Machine-learning estimates, not calculations

compound, theory, remark, work of separation W_sep [J/m²]
Tm(10-10) [P63/mmc] grown on SrZnO2(001) [Pnma], ML-estimated r2SCAN+rVV10, this method failed a lab check: work of separation, 3.31
KZnF3(110) [Pm-3m] grown on Bi2In4S9(001) [P21/m], ML-estimated r2SCAN+rVV10, -, 0.76